Neural-network predictions (not first-principles results):

amorphous Si61Al22Y17 oxynitride with 16% N
functional: ML-r2SCAN+rVV10
remark: a learned potential made the glass
formation energy: -2.83 eV/atom